ML-r2SCAN+rVV10 predicts that CaEr16Zn7Sb32 (space group I-42m, #121) (remark: 4f levels left out) has a predicted E_g of 0.00 eV.
ML-r2SCAN meta-GGA predicts that Nb4V2Pb3Au (space group Aea2, #41) has a predicted E_g of 0.00 eV.
ML-r2SCAN meta-GGA predicts that Zr2NF2 (space group P-3m1) has a predicted E_g of 0.00 eV.
ML-r2SCAN+rVV10 gives CaSnGe3Bi2MoP5 (space group P-4m2, #115) a predicted E_g of 0.00 eV.
ML-r2SCAN meta-GGA gives ThSiS4 (space group I-42d, #122) a predicted E_g of 2.57 eV.
ML-r2SCAN+rVV10 gives Tl3Sc2UTe6 (space group C2/m) a predicted E_g of 0.32 eV.
ML-r2SCAN meta-GGA gives SrCaAu2P2 (space group P2/m) a predicted E_g of 0.00 eV.
ML-r2SCAN+rVV10 gives CeYCCl2 (space group P3m1, #156) a predicted E_g of 0.10 eV.